Estimated by a model fitted to DFT

* ceria (CeO2), Zr_Ce–Sc_Ce center: ML-estimated HSE06 binding energy of the complex (isolated defects minus complex) for neutral pair from neutral constituents 0.38 eV
* m-HfO2, Y_Hf–Mo_Hf center: ML-HSE06 binding energy of the complex (isolated defects minus complex) for Mo_Hf× + Y_Hf′ → (Mo_Hf-Y_Hf)′ 0.06 eV
* 2H-WS2, V_W–Si_W center: estimated HSE06 binding energy of the complex (isolated defects minus complex) for Si_W× + V_W′ → (Si_W-V_W)′ 0.88 eV
* HfZrO4 [Pc], As on Zr's site next to P on O's site, an ordered alloy: estimated HSE06 binding energy of the complex (isolated defects minus complex) for As_Zr′′′ + P_O′ → (As_Zr-P_O)′′′′ 0.43 eV
* wurtzite AlN [P63mc], Al on N's site next to P on N's site: estimated HSE06 binding energy of the complex (isolated defects minus complex) for neutral pair from neutral constituents 0.7 eV
* ZB InP, S_P–F_P center: ML-predicted HSE06 binding energy of the complex (isolated defects minus complex) for F_P•• + S_P• → (F_P-S_P)••• -0.4 eV
* theta-Al2O3, N_i–H_i center: ML-estimated HSE06 binding energy of the complex (isolated defects minus complex) for H_i• + N_i• → (H_i-N_i)•• -0.3 eV
* alpha-quartz SiO2, H_i–Fe_Si center: ML-estimated HSE06 binding energy of the complex (isolated defects minus complex) for E_F = E_v + E_g/2 1.74 eV
* hexagonal La2O3 [P-3m1], Al on La's site next to Cl on O's site: ML-HSE06 binding energy of the complex (isolated defects minus complex) for Al_La′ + Cl_O× → (Al_La-Cl_O)′ 0.91 eV
* wurtzite GaN [P63mc], Re on Ga's site next to interstitial N: ML-estimated HSE06 binding energy of the complex (isolated defects minus complex) for Re_Ga• + N_i× → (Re_Ga-N_i)• 1.84 eV
* zinc-blende GaAs [F-43m], As on Ga's site next to Nb on Ga's site: surrogate HSE06 binding energy of the complex (isolated defects minus complex) for neutral pair from neutral constituents 0.33 eV
* InGaZnO4 [P2/m, monoclinic], Zn_In–In_O center, alloy with ordered site occupancy: surrogate HSE06 binding energy of the complex (isolated defects minus complex) for In_O••• + Zn_In′ → (In_O-Zn_In)•• 2.5 eV
* diamond-cubic Ge [Fd-3m, cubic], Na_i–S_Ge center: ML-predicted HSE06 binding energy of the complex (isolated defects minus complex) for S_Ge× + Na_i• → (S_Ge-Na_i)• 0.63 eV
* zincblende SiGe [F-43m, cubic], Be_i–Sb_Si center, alloy with ordered site occupancy: estimated HSE06 binding energy of the complex (isolated defects minus complex) for E_F = E_v + E_g/2 0.22 eV
* Si-I, Co_i–V_Si center: ML-estimated HSE06 binding energy of the complex (isolated defects minus complex) for V_Si′ + Co_i• → (V_Si-Co_i)× 1.73 eV
* 4H-SiC [P63mc], interstitial Cl next to interstitial F: ML-predicted HSE06 binding energy of the complex (isolated defects minus complex) for neutral pair from neutral constituents 4.37 eV
* zincblende AlAs [F-43m, cubic], Ti_Al–Nb_Al center: estimated HSE06 binding energy of the complex (isolated defects minus complex) for neutral pair from neutral constituents 0.24 eV
* tetragonal rutile SnO2, H_i–Be_i center: ML-HSE06 binding energy of the complex (isolated defects minus complex) for Be_i•• + H_i• → (Be_i-H_i)••• -0.62 eV
* bixbyite In2O3 [Ia-3], Be on In's site next to Ge on In's site: ML-HSE06 binding energy of the complex (isolated defects minus complex) for Be_In× + Ge_In• → (Be_In-Ge_In)• 0.25 eV
* CuAu-I ordered InGaAs2, Co_i–C_As center, alloy with ordered site occupancy: ML-predicted HSE06 binding energy of the complex (isolated defects minus complex) for C_As′ + Co_i•• → (C_As-Co_i)• 0.9 eV
* wurtzite ZnO [P63mc], Cl on O's site next to Mg on Zn's site: ML-estimated HSE06 binding energy of the complex (isolated defects minus complex) for p-type limit, E_F = E_v -0.11 eV
* cubic CdTe, Li_i–V_Te center: ML-HSE06 binding energy of the complex (isolated defects minus complex) for neutral pair from neutral constituents 0.34 eV
* rutile TiO2 [P42/mnm, tetragonal], interstitial vanadium atom paired with an interstitial beryllium atom: ML-predicted HSE06 binding energy of the complex (isolated defects minus complex) for neutral pair from neutral constituents 0.35 eV
* rutile GeO2, Li_i–Al_Ge center: ML-estimated HSE06 binding energy of the complex (isolated defects minus complex) for p-type limit, E_F = E_v 0.28 eV